Learned estimates of DFT results for possibly hypothetical materials (not first-principles results).

[ML-r2SCAN] Y-Ru-In compound Y₁₀RuIn₃ (space group P6₃/mmc, #194), (101̄0) facet: vacuum work function = 3.3 eV
[ML-r2SCAN] Ba-Ca-Ga compound BaCaGa (space group P4/nmm, #129), (102) facet: vacuum work function = 2.6 eV
[ML-r2SCAN] La-W-Re compound La₂W₃Re (space group P4₃32, #212), (310) facet: vacuum work function = 3.1 eV
[ML-r2SCAN] Ir-Ru-Be compound Ir₂RuBe₃ (space group C2/m, #12), (310) facet: vacuum work function = 5.0 eV
[ML-r2SCAN] Ti₅Ge₂Ag₂(201) slab (space group Cmce, #64): vacuum work function = 4.2 eV
[ML-r2SCAN] Sc-Au-Ga compound ScAuGa₅ (space group P4/mmm, #123), (001) facet: vacuum work function = 4.4 eV
[ML-r2SCAN] Y4C3P (space group R-3m), (01-18) surface: vacuum work function = 3.4 eV
[ML-r2SCAN] CuCo₃Al₂La₃Ge₆(112̄0) slab (space group P3m1, #156): vacuum work function = 3.9 eV
[ML-r2SCAN] V-W compound VW (space group Pm3̄m, #221), (111) facet: vacuum work function = 4.1 eV
[ML-r2SCAN] chromium aluminum carbide Cr₃Al₃C (space group Fd3̄m, #227), (100) facet: vacuum work function = 4.2 eV
[ML-r2SCAN+rVV10] scandium cadmium bismuth phosphide Sc₃Cd₂Bi₃P₄ (space group P6̄m2, #187), (112̄2) facet: vacuum work function = 4.3 eV
[ML-r2SCAN] Ca-Ag-Mg compound CaAgMg₄ (space group Cmcm, #63), (100) facet: vacuum work function = 3.4 eV
[ML-r2SCAN] Zr-Pd-Tl compound Zr₆Pd₂Tl (space group I4/mmm, #139), (109) facet: vacuum work function = 4.0 eV
[ML-r2SCAN] strontium rhodium germanide SrRh₄Ge₆ (space group I4̄2m, #121), (110) facet: vacuum work function = 3.6 eV
[ML-r2SCAN] calcium manganese carbide CaMn₄C₄ (space group I4/m, #87), (110) facet: vacuum work function = 2.1 eV
[ML-r2SCAN] yttrium molybdenum aluminum carbide YMoAlC (space group P2₁/m, #11), (100) facet: vacuum work function = 3.8 eV